Within ML-r²SCAN shifted to the HSE06 gap, Br1 F1 H2 Se2 Sr2 (No. 156) is found to have a direct-transition absorption onset at α = 1 × 10⁴ cm⁻¹ of 4.11 eV.